Properties predicted by machine learning for real and hypothetical materials:

ML-r2SCAN predicts that glassy GeSiSe (atomic ratio Ge:Si:Se = 29:28:43) (remark: a learned potential made the glass) has a static relative permittivity of 12.5.

ML-r2SCAN with HSE06 band edges gives the N_Si defect in strontium metasilicate (SrSiO3) (P-1, #2) (remark: further charges may be stable) a donor level (+/0) above E_v of 2.05 eV.

ML-r2SCAN predicts that Na3Ca3GaP4 (P63mc) has an E_f of -0.96 eV atom⁻¹.

ML-r2SCAN gives Sr4MnVBiO10 (P-1, #2) a B_0 of 134 GPa.

ML-r2SCAN predicts that Mn2GeSi (Ama2) has an E_f of -0.13 eV atom⁻¹.

ML-r2SCAN predicts that glassy Ta–Al–Hf–O (17.5 at.% Ta, 12.3 at.% Al, 2.6 at.% Hf and 67.5 at.% O) (remark: a learned potential made the glass) has a static relative permittivity of 13.7.

ML-r2SCAN gives AgAl2Cr3Se8 (R3m, #160) (evaluated at temperature T = 300 K) a lattice thermal conductivity κ_l in the absence of isotopic disorder of 4.9 W m-1 K-1.

ML-r2SCAN predicts that KSrI3 (I-43m) has a shear elastic modulus of 4.68 GPa.

ML-r2SCAN+U gives Ni3IrO5 (Pm, #6) (evaluated at temperature T = 300 K) a lattice thermal conductivity κ_l in the absence of isotopic disorder of 10.9 W m-1 K-1.

ML-r2SCAN+rVV10 gives a neutral Se vacancy in Ti3AsSe3 (P63/m) (Se-rich) a defect formation energy of 3.78 eV.

ML-r2SCAN+rVV10 predicts that TlTaO3(100) (Pm-3m, #221) has an ionization energy of 5.17 eV.

ML-HSE06 gives CaMgW2Se8 (P21/c) an estimated electronic band gap of 1.74 eV.

ML-r2SCAN+rVV10 with HSE06 band edges gives Pnma SrZrO3(001) on Fm-3m K2PtCl6(110) an E_v(SrZrO3) - E_v(K2PtCl6) of 0.91 eV.

ML-r2SCAN+rVV10 gives KHoTe2(01-15) (R-3m, #166) (from the bulk band edges) (remark: 4f levels left out) an ionization energy of 4.60 eV.

ML-r2SCAN with HSE06's shift predicts that glassy Zr–Ta–Hf–Te–O (17.9 at.% Zr, 7.7 at.% Ta, 4.5 at.% Hf, 1.9 at.% Te and 67.9 at.% O) (remark: a learned potential made the glass; this method failed a lab check) has an estimated optical band gap (Tauc) of 4.67 eV.

ML-HSE06 gives Ca3Al4In2N8(021) (C222, #21) (from the bulk band edges) an ionization energy of 4.63 eV.